Machine-learning estimates, not calculations

We ran ML-predicted r2SCAN+rVV10 on MgCl<sub>2</sub>(0001) covered by TaB(010) (remark: this method failed a lab check: work of separation) and found that its W<sub>sep</sub> is 0.57 J/m².
We ran ML-predicted r2SCAN+rVV10 on TaRu(101) covered by YMg(110) and found that its W<sub>sep</sub> is 3.18 J/m².
We ran ML-predicted r2SCAN+rVV10 on PdTe<sub>2</sub>(0001) covered by CoGa(110) and found that its W<sub>sep</sub> is 1.43 J/m².
When Cu<sub>6</sub>Sn<sub>5</sub>(001) covered by BaAg<sub>5</sub>(10-10) is calculated with ML-predicted r2SCAN+rVV10, the W<sub>sep</sub> is 1.82 J/m².
When PtCoO<sub>2</sub>(0001) covered by Os(10-10) is calculated with ML-predicted r2SCAN+rVV10, the W<sub>sep</sub> is 6.18 J/m².
When Zr(10-11) covered by Y<sub>3</sub>Ge<sub>5</sub>(011) is calculated with ML-predicted r2SCAN+rVV10, the W<sub>sep</sub> is 3.12 J/m².
We ran ML-predicted r2SCAN+rVV10 on Bi<sub>2</sub>MoO<sub>6</sub>(110) covered by TaSb<sub>2</sub>(001) (remark: this method failed a lab check: work of separation) and found that its W<sub>sep</sub> is 1.91 J/m².
We ran ML-predicted r2SCAN+rVV10 on a film of Be(0001) on rutile-type RuO<sub>2</sub>(101) (remark: this method has passed no lab check, and failed one on pairs that react) and found that its W<sub>sep</sub> is 4.07 J/m².